Estimated by a model fitted to DFT

formula; space group; case; functional; remark; result
monoclinic HfO2; -; Te–Cu complex (Te_O–Cu_i); estimated HSE06; -; E_bind (positive = bound) for Te_O^× + Cu_i^•• ⇌ (Te_O–Cu_i)^•• 0.6 eV
3C-SiC; F-43m; Bi on C's site next to interstitial Cu; ML-predicted HSE06; shallow levels aren't counted; double donor level (1+/2+) above Ev 1.62 eV
m-ZrO2; -; As–C complex (As_O–C_Zr); ML-estimated HSE06; -; E_bind (positive = bound) for As_O^••• + C_Zr^× ⇌ (As_O–C_Zr)^••• 3.78 eV